Crystal; Functional; Dens. [g/cm³]
glassy Ge13Sb9Se78; an ML model of a learned potential; 4.31
glassy As37Sb6Te44Se13; an ML model of a learned potential; 5.25